Machine-learning estimates, not calculations

Within ML-predicted r²SCAN+rVV10, ZrS3(001) [P21/m] deposited on HfO2(110) [Pca21] is found to have a work of separation per unit area of 0.7 J/m².
YCu5(10-10) [P6/mmm] deposited on PbClF(001) [P4/nmm] was studied in ML-predicted r²SCAN+rVV10 (remark: this method failed a lab check: work of separation), where its work of separation per unit area equals 0.8 J/m².
Fm-3m Ca(111) on P63/mcm Zr5Si3(0001) was studied in ML-predicted r²SCAN+rVV10, where its work of separation per unit area equals 1.8 J/m².
BaO(100) [Fm-3m] deposited on Bi2SiO5(110) [Cmc21] was studied in ML-predicted r²SCAN+rVV10, where its work of separation per unit area equals 1 J/m².
Li(110) on a diamond-type C(110) substrate was studied in ML-predicted r²SCAN+rVV10 (remark: this method failed its lab check), where its interface separation energy equals 2.5 J/m².
Within ML-predicted r²SCAN+rVV10, Re(0001) on a MoSi2(101) substrate (remark: this method has passed no lab check, and failed one on pairs that react) is found to have an interface separation energy of 4.6 J/m².
Zn(0001) [P63/mmc] deposited on BaMoO3(111) [Pm-3m] was studied in ML-predicted r²SCAN+rVV10, where its work of separation per unit area equals 2 J/m².
YSi2(10-10) [P6/mmm] deposited on RuGa2(001) [Fddd] was studied in ML-predicted r²SCAN+rVV10 (remark: this method failed a lab check: work of separation), where its work of separation per unit area equals 2.5 J/m².
Within ML-predicted r²SCAN+rVV10, La(111) on a baddeleyite-type HfO2(111) substrate (remark: this method failed a lab check: a work of adhesion's change between two substrates) is found to have an interface separation energy of 1.7 J/m².
Mo(110) on B-ended MoB2(0001) (rhombohedral MoB2 structure) was studied in ML-predicted r²SCAN+rVV10 (remark: this method has passed no lab check, and failed one on pairs that react), where its interface separation energy equals 4.8 J/m².
OsSi(110) [P213] deposited on CaZrO3(001) [Pnma] was studied in ML-predicted r²SCAN+rVV10, where its work of separation per unit area equals 1.7 J/m².
TbZn(111) [Pm-3m] deposited on TaC(100) [Fm-3m] was studied in ML-predicted r²SCAN+rVV10, where its work of separation per unit area equals 2.3 J/m².
Within ML-predicted r²SCAN+rVV10, Pd(001) on a KBr(001) substrate (remark: this method failed a lab check: a work of adhesion's change between two substrates) is found to have an interface separation energy of 0.6 J/m².
Within ML-predicted r²SCAN+rVV10, Nb4N5(100) [I4/m] deposited on LaPd3(100) [Pm-3m] is found to have a work of separation per unit area of 2.3 J/m².
ThTe(110) [Pm-3m] deposited on TmIn3(100) [Pm-3m] was studied in ML-predicted r²SCAN+rVV10, where its work of separation per unit area equals 1.6 J/m².
Within ML-predicted r²SCAN+rVV10, Sb(0001) on ZrC(110) (rock salt structure) (remark: this method has passed no lab check, and failed one on pairs that react) is found to have an interface separation energy of 1.8 J/m².